These calculated values have been blurred a little, so none is exact

| Compound | Symmetry | Case | Method | Remark | Result |
|---|---|---|---|---|---|
| monoclinic HfO2 | P21/c, no. 14 | substitutional F on the O site paired with substitutional Ti on the Hf site | approximate hybrid DFT (HSE06) | - | (0/−1) thermodynamic transition level below the conduction band edge 0.78 eV |
| wurtzite AlN | P63mc | S on N's site next to a vacancy of N | approximate hybrid DFT (HSE06) | - | (+1/0) thermodynamic transition level below the conduction band edge 1.04 eV |
| tetragonal SrTiO3 | I4/mcm, no. 140 | substitutional Fe on the Ti site paired with an O-site vacancy | approximate hybrid DFT (HSE06) | sensitive to the host's soft mode; the perfect host can distort, which the reference lacks | (+4/+3) thermodynamic transition level below the conduction band edge 2.85 eV |
| β-Ga2O3 | - | substitutional C on the O site paired with substitutional Zr on the Ga site | approximate hybrid DFT (HSE06) | C_O–Zr_Ga(+4) has rearranged away from the named sites; C_O–Zr_Ga(+4) may not be converged | (+4/+1) thermodynamic transition level below the conduction band edge 2.07 eV |
| bixbyite Sc2O3 | - | substitutional Si on the Sc site paired with a Sc-site vacancy | approximate hybrid DFT (HSE06) | the host may rearrange around Si_Sc–v_Sc(+1) | (+1/−2) thermodynamic transition level below the conduction band edge 4.3 eV |
| ordered Hf0.5Zr0.5O2 | Pc, no. 7 | substitutional Ta on the Hf site paired with substitutional Y on the Hf site, modeled as an ordered alloy | approximate hybrid DFT (HSE06) | - | (0/−1) thermodynamic transition level below the conduction band edge 0.71 eV |
| diamond cubic Si | - | substitutional As paired with a C interstitial | approximate hybrid DFT (HSE06) | at or just beyond a band edge in HSE06 | (+2/+1) thermodynamic transition level below the conduction band edge 0.64 eV |
| Ge-I | - | single vacancy paired with a F interstitial | approximate hybrid DFT (HSE06) | - | (−1/−2) thermodynamic transition level below the conduction band edge 0.11 eV |